Estimated by a model fitted to DFT

formula  method  remark  result
Na(110) on Nb2C(0001) (anti-CdI2 structure)  ML-predicted r2SCAN+rVV10  this method has passed no lab check, and failed one on pairs that react  ideal work of separation (W_sep) 1.41 J/m^2
Cmc21 WP2(021) on P-3m1 CaCd2As2(0001)  ML-predicted r2SCAN+rVV10  this method failed a lab check: work of separation  separation work 0.89 J/m^2
monoclinic Ir₄Si₅(001)/chalcopyrite CaGeN₂(110) junction  ML-predicted r2SCAN+rVV10  this method failed a lab check: work of separation  separation work 2.61 J/m^2
orthorhombic K₂Se₃(110)/trigonal ZrS₂(0001) junction  ML-predicted r2SCAN+rVV10  -  separation work 0.31 J/m^2
cubic SrZrO₃(110)/half-Heusler HoAuSn(110) junction  ML-predicted r2SCAN+rVV10  -  separation work 1.55 J/m^2
orthorhombic VB(001)/tetragonal BaNb₄O₆(100) junction  ML-predicted r2SCAN+rVV10  -  separation work 3.66 J/m^2
P21212 As2SO6(001) on P-3m1 SrMg2As2(0001)  ML-predicted r2SCAN+rVV10  -  separation work 0.65 J/m^2
α-V₂C(110)/rhombohedral RbTmO₂(101̄4) junction  ML-predicted r2SCAN+rVV10  this method failed a lab check: work of separation  separation work 2.02 J/m^2